Estimates for ideal, clean interfaces

1. pyrite-type CuS2(100) with a cubic NbO(100) overlayer: estimated r²SCAN+rVV10 W_sep 3.81 J/m^2
2. rhombohedral AgScO2(01-12) with an antiperovskite Ti3InN(100) overlayer: estimated r²SCAN+rVV10 (remark: this method failed a lab check: work of separation) W_sep 2.21 J/m^2
3. hexagonal Ti(0001) with a cubic LuRh2(110) overlayer: estimated r²SCAN+rVV10 W_sep 5.16 J/m^2
4. Pm-3n Nb3Pt(110) on Pm-3m ErMg(100): estimated r²SCAN+rVV10 W_sep 3.71 J/m^2
5. Fm-3m Co2MnGa(100) on Pm-3m NiAl(110): estimated r²SCAN+rVV10 W_sep 4.03 J/m^2
6. tetragonal Ta5Ge3(110) with a hexagonal CuS(0001) overlayer: estimated r²SCAN+rVV10 W_sep 3.41 J/m^2
7. Al3Sc(111) on Li3PO4(110) (lithiophosphate structure): estimated r²SCAN+rVV10 (remark: this method failed a lab check: a work of adhesion's change between two substrates) W_sep 0.61 J/m^2
8. P4/mbm Ta3B2(110) on Pm-3m YbHg(110): estimated r²SCAN+rVV10 W_sep 2.8 J/m^2
9. Fd-3m LuRh2(100) on Fd-3m Bi2Ir2O7(100): estimated r²SCAN+rVV10 W_sep 4.54 J/m^2
10. cubic CaSe(100) with a perovskite Ti3AlC(100) overlayer: estimated r²SCAN+rVV10 (remark: this method failed a lab check: work of separation) W_sep 1.47 J/m^2
11. rhombohedral CuAlO2(01-12) with a tetragonal Cu2CdGeSe4(001) overlayer: estimated r²SCAN+rVV10 W_sep 0.59 J/m^2
12. tetragonal Sn(101) with a hexagonal Nb2GaC(0001) overlayer: estimated r²SCAN+rVV10 W_sep 3.3 J/m^2